Estimates for ideal, clean interfaces

Compound	Functional	Remark	Work of separation [J/m2]
cubic lithium chloride (100) covered by hexagonal Nb4AlC3(0001)	surrogate r²SCAN+rVV10	this method failed a lab check: work of separation	0.4
Be(0001) on NbC(110) (rock salt structure)	surrogate r²SCAN+rVV10	this method has passed no lab check, and failed one on pairs that react	3.8
Pnma PtSi(011) on C2/m Ca3V2O8(100)	surrogate r²SCAN+rVV10	this method failed a lab check: work of separation	1.7
cubic praseodymium dihydride (110) covered by tetragonal trinickel phosphide (101)	surrogate r²SCAN+rVV10	-	2.4
P21/c Pd7Se2(10-1) on I4mm BaSrTi2O6(110) [perovskite (100)]	surrogate r²SCAN+rVV10	this method failed a lab check: work of separation	1.2
tetragonal Gd2BiO2(001) covered by tetragonal TiGa3(112)	surrogate r²SCAN+rVV10	-	2.1
zinc(0001) bonded to Co-terminated cobalt monosilicide (111)	surrogate r²SCAN+rVV10	this method has passed no lab check, and failed one on pairs that react	2
orthorhombic silver metagermanate (001) covered by hexagonal zinc(0001)	surrogate r²SCAN+rVV10	this method failed a lab check: work of separation	1.8
rhombohedral scandium chloride (0001) covered by cubic SrPd2(111)	surrogate r²SCAN+rVV10	this method failed a lab check: work of separation	0.5
cubic calcium(111) covered by hexagonal Ti3Se4(10-10)	surrogate r²SCAN+rVV10	-	1.5
trigonal bismuth phosphate (10-10) covered by hexagonal cobalt(10-10)	surrogate r²SCAN+rVV10	this method failed a lab check: work of separation	1.1
P6/mmm ThNi2(0001) on Fm-3m Ir2P(111)	surrogate r²SCAN+rVV10	-	5.3
orthorhombic V3B4(001) covered by cubic PtAl(100)	surrogate r²SCAN+rVV10	-	3.7
rhombohedral aluminum carbide (0001) covered by tetragonal zirconium silicate (100)	surrogate r²SCAN+rVV10	-	1
tetragonal Ba2ZrO4(001) covered by cubic CuAu3(111)	surrogate r²SCAN+rVV10	this method failed a lab check: work of separation	0.8
Pnma SrCaGe(001) on P-3m1 SrMg2N2(0001)	surrogate r²SCAN+rVV10	-	0.9